Machine-learning estimates for real and hypothetical materials (not simulated directly).

Cs2S2 [P-62m] by ML-r2SCAN+rVV10 → elastic shear modulus 6.4 GPa
tetragonal ordered Mg0.5Cd0.5Te [P-4m2, No. 115], Sb_Te defect by an ML model of the study of a defect (r2SCAN+rVV10, against HSE06's band edges) (remark: further charges may be stable) → E_form (mid-gap Fermi level, growth conditions favoring the defect) 0.91 eV
amorphous As9Ge10Se35Te46 by ML-r²SCAN (remark: a learned potential made the glass) → ε_s 18.8
triclinic Ba2Sr8Ca2Sb4I6O3 [P-1, No. 2] by ML-r2SCAN+rVV10 (remark: without LO-TO splitting) → ω_max(Γ) 391 cm-1
monoclinic Co24OsFe23 [Cm, No. 8], (311) surface plane by an ML model of the study of adsorption in HSE06 (starting from r2SCAN's structures) → HSE06 adsorption energy of F -0.92 eV
Pm-3m Ti3AlN(111) on Pmc21 AlGaN2(100) [wurtzite (11-20)] by ML-r2SCAN+rVV10 with HSE06 band edges (remark: this method failed a lab check) → φ_Bn 1.50 eV
monoclinic ZrAl2Pd7Au8 [C2, No. 5], neutral Vac_Pd defect, Pd-rich regime by ML-GGA-PBEsol → E_form 1.12 eV
tetragonal Ta5Ga2Al [I4/mcm, No. 140] by ML-r²SCAN → plasma frequency 2.98 eV